Estimates, from a fitted model

For each compound: ML-estimated static dielectric constant; ML-estimated bulk modulus [GPa]; ML-estimated atomic volume [Å³]
CuGa<sub>2</sub>O<sub>4</sub>: 11 180 10.30
Gd<sub>2</sub>PdCoO<sub>6</sub>: 17 180 11.58
Al<sub>3</sub>EuFe<sub>2</sub>O<sub>8</sub>: 14 180 10.55
Gd2Cr4S15: 13 47 19.71
Cu0.89Ge2.55Sn0.05P2.5: 18 64 19.61
Al<sub>2</sub>CoS<sub>4</sub> [No. 227]: 11 90 17.70
NaMgAsO4: 7.2 72 12.12
Rb<sub>3</sub>VO<sub>4</sub>: 7.4 32 20.2
BaCa<sub>8</sub>HfSb<sub>4</sub>O<sub>5</sub>: 18 60 22.8
Sr1.78Ca0.22TiO4: 48 130 13.43
Bi0.17Y0.83VO4: 15 130 13.56
CoTeWO6: 14 71 12.95
Mg<sub>0.96</sub>Fe<sub>0.04</sub>O: 11 170 9.39
HfMgTa<sub>2</sub>O<sub>8</sub>: 22 190 11.49
K<sub>7</sub>SrY<sub>2</sub>Al<sub>15</sub>O<sub>30</sub>: 8 76 14.20
TmAlO<sub>3</sub>: 15 210 9.98
Li3.12V0.96Te0.04O4: 7.2 60 10.71
Ba2DyNbCe0.009Y0.009O6.04 [I4/m]: 40 140 15.10
Sr<sub>5</sub>Ta<sub>3.7</sub>Nb<sub>0.3</sub>O<sub>15</sub>: 35 130 13.37
SbTiInO<sub>6</sub>: 23 190 11.46
InFeF<sub>6</sub>: 7.1 19 13.87
Sr4ErAl3O10: 12 110 14.33
Ba<sub>3</sub>Er<sub>2</sub>Se<sub>5</sub>I<sub>2</sub>: 13 37 33.0
Li4CrRe2O12: 9 44 12.36